Surrogate-model predictions

When MgCu2(111)/titanium disilicide (010) [Cmcm] is calculated with ML-r2SCAN+rVV10, the work of separation is 3.2 J/m^2.